- Te₀.₅₉K₀.₂₄P₀.₁₁La₀.₀₆O₁.₆₆₅ glass: ML-r²SCAN+rVV10 (remark: a learned potential made the glass) formation energy -1.6 eV/atom
- Zr₀.₆Ge₀.₃₃Si₀.₀₇O₂ glass: ML-r²SCAN+rVV10 (remark: a learned potential made the glass) formation energy -3.0 eV/atom
- B–C–H glass (11 at.% B, 63 at.% C and 26 at.% H, 1.435 g/cm3): ML-r²SCAN+rVV10 (remark: a learned potential made the glass) formation energy 0.2 eV/atom
- In₀.₇₁Al₀.₂₂Si₀.₀₇O₁.₅₃₅ glass: ML-r²SCAN+rVV10 (remark: a learned potential made the glass) formation energy -2.2 eV/atom